Estimated by a model fitted to DFT

Within ML-estimated r2SCAN, the interstitial Au atom, q = +3 in LiTaO3 (R3c) (rhombohedral) is found to have an activation energy for migration of 2.15 eV.
Within ML-estimated r2SCAN, Zr in interstitial configuration in the 0 charge state in GaN (P63mc) (wurtzite) is found to have a kinetic barrier to long-range diffusion of 1.84 eV.